Machine-learning estimates, not calculations

The vacancy–tungsten complex (V_Hf–W_Hf) in HfO2 (hafnium oxide) [Pca21] was studied in ML-HSE06 (remark: shallow levels aren't counted), where its trap level Et − Ev (+/0) equals 1.54 eV.

Within estimated HSE06, the fluorine–carbon complex (F_i–C_O) in alpha-Al2O3 [R-3c] (remark: shallow levels aren't counted) is found to have a trap level Et − Ev (2−/3−) of 5.35 eV.

Within estimated HSE06, a zinc dopant on a carbon site next to a vanadium dopant on a silicon site in 4H-SiC (remark: shallow levels aren't counted) is found to have a trap level Et − Ev (+/0) of 0.73 eV.